# A fitted model's guesses for real and hypothetical materials

ML-HSE06 run on Cd1 S1 Se1 Zn1 in Pca2₁, orthorhombic, vacant Cd site (remark: further charges may be stable) finished: (+1/0) level relative to the valence band maximum = 0.34 eV
ML-r2SCAN run on O4 Ra1 Si1 Sr1 in P2₁2₁2₁, orthorhombic finished: mh = 5.1 m_0
ML-r2SCAN run on Na2Gd4Fe8O19 in C2 finished: estimated energy band gap = 1.18 eV
ML-r2SCAN run on amorphous Ag73Ga19Nb8 oxide (remark: a learned potential made the glass) finished: static dielectric constant ε0 = 17.0
ML-HSE06 with spin–orbit coupling run on Ge₀.₉₆₈₇₅Si₀.₀₃₁₂₅/In₀.₅Ga₀.₅P₀.₇₅Sb₀.₂₅ heterostructure, (110) orientation, at the in-plane lattice constant of GaAs (remark: this method failed a lab check) finished: valence band offset (Si₀.₀₃₁₂₅Ge₀.₉₆₈₇₅ relative to In₀.₅Ga₀.₅P₀.₇₅Sb₀.₂₅) = 0.31 eV
ML-r2SCAN run on MgAl2PdWO9 in P-4 finished: mh = 2.77 m_0
ML-HSE06 run on Br2 S2 Sn3 in C2/m, monoclinic finished: estimated energy band gap = 1.44 eV
ML-r2SCAN+rVV10 run on Ag2 Li1 Rb1 S2 in C2/m, monoclinic finished: mh = 0.76 m_0
ML-HSE06 with spin–orbit coupling run on Ge₀.₄₀₆₂₅Si₀.₅₉₃₇₅/Al₀.₆₂₅In₀.₃₇₅P heterostructure, (001) orientation, at the in-plane lattice constant of Al₀.₇₅Ga₀.₂₅As (remark: this method failed a lab check) finished: conduction band offset (In₀.₃₇₅Al₀.₆₂₅P relative to Si₀.₅₉₃₇₅Ge₀.₄₀₆₂₅) = 0.28 eV
ML-r2SCAN+rVV10 run on In in R3̄m, rhombohedral, dilute Y impurity finished: solution energy referenced to the solute's elemental chemical potential = -1.05 eV
ML-HSE06 with spin–orbit coupling run on Ga₀.₆₂₅In₀.₃₇₅As/Al₀.₆₂₅Ga₀.₃₇₅As₀.₈₁₂₅P₀.₁₈₇₅ heterostructure, (001) orientation, at the in-plane lattice constant of GaAs (remark: this method failed a lab check) finished: conduction band offset (Al₀.₆₂₅Ga₀.₃₇₅As₀.₈₁₂₅P₀.₁₈₇₅ relative to In₀.₃₇₅Ga₀.₆₂₅As) = 0.55 eV
ML-HSE06 run on O3 Ti1 Zn1 in R3̄c, rhombohedral finished: estimated energy band gap = 4.02 eV
ML-HSE06 run on Au1 Cs1 S2 in C2/c, monoclinic finished: high-frequency dielectric constant ε∞ = 4.59
ML-r2SCAN+rVV10 run on Bi4Te3 in R-3m, Bi and Te on each other's sites, charge: 0 finished: formation energy of a close antisite pair = 0.03 eV
ML-HSE06 with spin–orbit coupling run on GaSb₀.₁₈₇₅As₀.₈₁₂₅/Ga₀.₈₇₅In₀.₁₂₅As heterostructure, (001) orientation, at the in-plane lattice constant of InP (remark: this method failed a lab check) finished: valence band offset (GaAs₀.₈₁₂₅Sb₀.₁₈₇₅ relative to In₀.₁₂₅Ga₀.₈₇₅As) = 0.14 eV
ML-HSE06 with spin–orbit coupling run on Cd₀.₈₁₂₅Zn₀.₁₈₇₅Se/Si₀.₂₁₈₇₅Ge₀.₆₈₇₅Sn₀.₀₉₃₇₅ heterostructure, (001) orientation, at the in-plane lattice constant of InP (remark: this method failed a lab check) finished: valence band offset (Zn₀.₁₈₇₅Cd₀.₈₁₂₅Se relative to Si₀.₂₁₈₇₅Ge₀.₆₈₇₅Sn₀.₀₉₃₇₅) = -1.28 eV
ML-r2SCAN run on B3 H12 N2 Na1 in P3m1, trigonal finished: mh = 4.6 m_0
ML-r2SCAN run on YMn3Ga2Fe26Au3 in R3m (remark: without LO-TO splitting) finished: highest Γ-point phonon frequency = 324 1/cm
ML-r2SCAN run on amorphous SiO₂/HfO₂ with a mixed-oxide dipole layer (50% P, 50% La) (remark: a learned potential made the glass; this method failed a lab check; the HfO2 is largely crystalline) finished: gate threshold voltage shift = -0.494 V
ML-HSE06 run on double perovskite Sr₂NiIrO₆ in P2₁/c, monoclinic finished: estimated energy band gap = 1.91 eV
ML-HSE06 run on F3 Rh1 in Pm3̄m, cubic, (210) face, from the bulk band edges finished: E_vac − E_VBM = 8.87 eV
ML-r2SCAN+rVV10 run on B4 F34 Mg3 Sb4 Si1 in R3, rhombohedral finished: estimated energy band gap = 5.80 eV
ML-r2SCAN run on B1 O2 Pd1 Y1 in P4/mmm, tetragonal finished: shear modulus of elasticity = 55 GPa
ML-r2SCAN+rVV10 run on P3121 GeO2(10-10) on I-42d ZnGeAs2(110) (remark: this method failed a lab check) finished: W_sep = 1.60 J/m^2